ML estimates for known or invented materials (not calculations)

amorphous SnZrScOxNy (Sn:Zr:Sc = 87:10:3, O:N = 50:50) | ML-r2SCAN+rVV10 (remark: a learned potential made the glass) | Young's modulus: 114 GPa